{"formula": "Ag₃Bi₃S₇Sb₂Zn", "sg": "C2/m", "xc": "ML-r2SCAN+rVV10", "estimated electronic band gap E_g with SOC included [eV]": 0.23}
{"formula": "YNbGe", "sg": "I4/mmm", "xc": "ML-r2SCAN", "estimated electronic band gap E_g with SOC included [eV]": 0.00}